A fitted model's guesses for materials that may not exist (not simulated directly).

Q: What does ML-r2SCAN meta-GGA give for BaIn₂Te in P4/mmm?
A: The cohesive energy is 3.13 eV/atom.

Task: estimate the ML-r2SCAN+rVV10 result for ThBaTeSe₂ in Pnma.
Answer: cohesive energy 5.33 eV/atom

Task: estimate the ML-r2SCAN meta-GGA result for SnPd₄Zr₂Ge in R3̄m.
Answer: cohesive energy 5.07 eV/atom

Q: What does ML-r2SCAN meta-GGA give for GeCoOS in P63mc?
A: The cohesive energy is 4.22 eV/atom.

Task: estimate the ML-r2SCAN meta-GGA result for Sr₈Si₁₂Pd₃PtRh₈ in Fdd2.
Answer: cohesive energy 5.00 eV/atom

Q: What does ML-r2SCAN meta-GGA give for Gd₂Y₄O in I4/mmm?
A: The cohesive energy is 4.83 eV/atom.

Task: estimate the ML-r2SCAN meta-GGA result for CdSe in Pnma.
Answer: cohesive energy 2.45 eV/atom

Q: What does ML-r2SCAN meta-GGA give for Sn₈CuSr₄ in Pmm2?
A: The cohesive energy is 3.30 eV/atom.

Q: What does ML-r2SCAN meta-GGA give for Ni11Ge2Se4 in P4mm?
A: The cohesive energy is 4.33 eV/atom.

Task: estimate the ML-r2SCAN meta-GGA result for Rh₆Ge₂B in P6̄2m.
Answer: cohesive energy 5.54 eV/atom

Task: estimate the ML-r2SCAN meta-GGA result for AuSn₃Ga₆Mg₂Sr₄ in Amm2.
Answer: cohesive energy 3.04 eV/atom

Q: What does ML-r2SCAN meta-GGA give for Pt₆ThY₂ in R3̄m?
A: The cohesive energy is 6.56 eV/atom.

Q: What does ML-r2SCAN+rVV10 give for Pt2Ga2Te5 in Pm?
A: The cohesive energy is 3.84 eV/atom.

Task: estimate the ML-r2SCAN meta-GGA result for Co₄Pa₄Ge₇ in Fm3̄m.
Answer: cohesive energy 5.30 eV/atom

Q: What does ML-r2SCAN meta-GGA give for IrZnGe₄ in P4/mmm?
A: The cohesive energy is 3.97 eV/atom.

Q: What does ML-r2SCAN meta-GGA give for CuPt₂Co in P4/mmm?
A: The cohesive energy is 5.19 eV/atom.

Task: estimate the ML-r2SCAN meta-GGA result for AlZnCuV in P4mm.
Answer: cohesive energy 3.59 eV/atom

Q: What does ML-r2SCAN meta-GGA give for Co₂Rh₄FeTi in P4/mmm?
A: The cohesive energy is 5.44 eV/atom.

Q: What does ML-r2SCAN+rVV10 give for Sn₉CuIrK₄ in Fmm2?
A: The cohesive energy is 3.24 eV/atom.

Q: What does ML-r2SCAN meta-GGA give for AgRhO2 in R-3m?
A: The cohesive energy is 4.16 eV/atom.

Task: estimate the ML-r2SCAN meta-GGA result for Zn₇GeRh₄Au₃Se in Cm.
Answer: cohesive energy 3.35 eV/atom

Q: What does ML-r2SCAN meta-GGA give for Ti₄Sc₂BeInO₇ in R3m?
A: The cohesive energy is 6.24 eV/atom.

Task: estimate the ML-r2SCAN+rVV10 result for YTi4P5 in P63/mmc.
Answer: cohesive energy 5.58 eV/atom

Task: estimate the ML-r2SCAN meta-GGA result for Sr₄Al₂SbRuO₁₂ in Fm3̄m.
Answer: cohesive energy 5.59 eV/atom